# Machine-learning estimates for possibly hypothetical materials

Within ML-r²SCAN with HSE06 band edges, a Sn$_{\mathrm{Bi}}$ center in BiCaO$_2$Br (space group Cmcm, no. 63) (remark: further charges may be stable) is found to have a transition level ε(0/−) measured from the VBM of 2.01 eV. Br on Se's site in Cd4S3Se (space group R3m) was studied in ML-DFT-HSE06 (remark: further charges may be stable), where its transition level ε(0/−) measured from the VBM equals 2.18 eV. A Te$_{\mathrm{N}}$ center in Al$_{17}$O$_{21}$N$_3$ (space group P1, no. 1) was studied in ML-r²SCAN with HSE06 band edges (remark: further charges may be stable), where its transition level ε(0/−) measured from the VBM equals 4.85 eV. Within ML-r²SCAN with HSE06 band edges, a Fe$_{\mathrm{Li}}$ center in MnLi$_2$S$_3$ (space group Pm, no. 6) (remark: further charges may be stable) is found to have a transition level ε(0/−) measured from the VBM of 1.47 eV. A N$_{\mathrm{O}}$ center in Ga$_6$Ba$_2$O$_{11}$ (space group Pnnm, no. 58) was studied in ML-DFT-HSE06 (remark: further charges may be stable), where its transition level ε(0/−) measured from the VBM equals 1.94 eV. Ag on Y's site in Y2Hf2O5Se2 (space group I4/mmm) was studied in ML-DFT-HSE06 (remark: further charges may be stable), where its transition level ε(0/−) measured from the VBM equals 0.12 eV. Within ML-r²SCAN with HSE06 band edges, a Br$_{\mathrm{O}}$ center in SrO (space group Fm-3m, no. 225) (remark: further charges may be stable) is found to have a transition level ε(0/−) measured from the VBM of 5.12 eV. Within ML-DFT-HSE06, an Ag$_{\mathrm{F}}$ center in ZrAg$_2$SrF$_8$ (space group Pmmm, no. 47) (remark: further charges may be stable) is found to have a transition level ε(0/−) measured from the VBM of 3.14 eV. Within ML-DFT-HSE06, P on Te's site in La2Cu2O2TeS (space group P4mm) (remark: further charges may be stable) is found to have a transition level ε(0/−) measured from the VBM of 0.19 eV. Fe on In's site in LaInO3 (space group Pnma) was studied in ML-r²SCAN with HSE06 band edges (remark: further charges may be stable), where its transition level ε(0/−) measured from the VBM equals 3.41 eV. N on O's site in YOF (space group P4/nmm) was studied in ML-r²SCAN with HSE06 band edges (remark: further charges may be stable), where its transition level ε(0/−) measured from the VBM equals 2.26 eV. Within ML-r²SCAN with HSE06 band edges, a Ni$_{\mathrm{Ti}}$ center in Ti$_3$Nd$_2$O$_9$ (space group Cm, no. 8) (remark: further charges may be stable; 4f levels left out) is found to have a transition level ε(0/−) measured from the VBM of 1.43 eV. Within ML-r²SCAN with HSE06 band edges, a V$_{\mathrm{O}}$ center in Y$_2$O$_4$ (space group C2/m, no. 12) (remark: further charges may be stable) is found to have a transition level ε(0/−) measured from the VBM of 2.64 eV. A Ni$_{\mathrm{Mg}}$ center in Mg$_5$Se$_4$S (space group Immm, no. 71) was studied in ML-r²SCAN with HSE06 band edges (remark: further charges may be stable), where its transition level ε(0/−) measured from the VBM equals 2.01 eV. A P$_{\mathrm{S}}$ center in SnS (space group Pnma, no. 62) was studied in ML-r²SCAN+rVV10 with HSE06 band edges (remark: further charges may be stable), where its transition level ε(0/−) measured from the VBM equals 0.03 eV. A Li$_{\mathrm{Y}}$ center in YLuCaO$_4$ (space group Pnma, no. 62) was studied in ML-DD-RSH-CAM (remark: further charges may be stable), where its transition level ε(0/−) measured from the VBM equals 1.88 eV. Within ML-r²SCAN with HSE06 band edges, a Cu$_{\mathrm{V}}$ center in VCuTlO$_4$ (space group Pna2$_1$, no. 33) (remark: further charges may be stable) is found to have a transition level ε(0/−) measured from the VBM of 1.30 eV. Within ML-r²SCAN with HSE06 band edges, a N$_{\mathrm{O}}$ center in Mo$_2$YSbO$_9$ (space group C2/c, no. 15) (remark: further charges may be stable) is found to have a transition level ε(0/−) measured from the VBM of 1.48 eV. A Co$_{\mathrm{Al}}$ center in AlCu$_2$BSe$_4$ (space group I-4, no. 82) was studied in ML-r²SCAN with HSE06 band edges (remark: further charges may be stable), where its transition level ε(0/−) measured from the VBM equals 0.66 eV. A Sb$_{\mathrm{Te}}$ center in Bi$_3$LaTe$_6$ (space group P2$_1$/m, no. 11) was studied in ML-r²SCAN+rVV10 with HSE06 band edges (remark: further charges may be stable), where its transition level ε(0/−) measured from the VBM equals 0.00 eV. A Li$_{\mathrm{Mg}}$ center in Ni$_4$Mg$_2$As$_6$O$_{21}$ (space group C2/m, no. 12) was studied in ML-r²SCAN with HSE06 band edges (remark: further charges may be stable), where its transition level ε(0/−) measured from the VBM equals 1.37 eV. Within ML-r²SCAN+rVV10 with HSE06 band edges, a Sn$_{\mathrm{Bi}}$ center in BiSbTe$_3$ (space group R3m, no. 160) (remark: further charges may be stable) is found to have a transition level ε(0/−) measured from the VBM of 0.00 eV. A C$_{\mathrm{Se}}$ center in SiSe$_2$ (space group P2$_1$/c, no. 14) was studied in ML-r²SCAN+rVV10 with HSE06 band edges (remark: further charges may be stable), where its transition level ε(0/−) measured from the VBM equals 1.56 eV. Si on B's site in BaZn(BO3)F (space group P-6) was studied in ML-DFT-HSE06 (remark: further charges may be stable), where its transition level ε(0/−) measured from the VBM equals 3.89 eV. An Al$_{\mathrm{Si}}$ center in SnTiCa$_2$Si$_2$O$_{10}$ (space group P-1, no. 2) was studied in ML-DFT-HSE06 (remark: further charges may be stable), where its transition level ε(0/−) measured from the VBM equals 0.99 eV. Within ML-r²SCAN+rVV10 with HSE06 band edges, a Se$_{\mathrm{Mo}}$ center in Mo$_2$Sn$_{15}$Se$_4$S$_{15}$ (space group Aea2, no. 41) (remark: further charges may be stable) is found to have a transition level ε(0/−) measured from the VBM of 0.42 eV. Within ML-r²SCAN with HSE06 band edges, an Al$_{\mathrm{Sb}}$ center in PtFeTi$_2$Sb$_2$ (space group I-42d, no. 122) (remark: further charges may be stable) is found to have a transition level ε(0/−) measured from the VBM of 0.20 eV. Interstitial H in Lu2WO6 (space group P2/c) was studied in ML-DFT-HSE06 (remark: further charges may be stable), where its transition level ε(0/−) measured from the VBM equals 4.46 eV. A V$_{\mathrm{As}}$ center in PtNaAsS$_2$ (space group Pca2$_1$, no. 29) was studied in ML-r²SCAN+rVV10 with HSE06 band edges (remark: further charges may be stable), where its transition level ε(0/−) measured from the VBM equals 1.04 eV. Within ML-r²SCAN with HSE06 band edges, a F$_{\mathrm{O}}$ center in MgSeO$_4$ (space group Cmcm, no. 63) (remark: further charges may be stable) is found to have a transition level ε(0/−) measured from the VBM of 2.83 eV. A Ga$_{\mathrm{Sc}}$ center in ScSbTe$_3$ (space group Pnma, no. 62) was studied in ML-r²SCAN+rVV10 with HSE06 band edges (remark: further charges may be stable), where its transition level ε(0/−) measured from the VBM equals 1.15 eV. A Pt$_{\mathrm{Sn}}$ center in SnSe$_7$ (space group I2$_1$2$_1$2$_1$, no. 24) was studied in ML-r²SCAN+rVV10 with HSE06 band edges (remark: further charges may be stable), where its transition level ε(0/−) measured from the VBM equals 1.11 eV.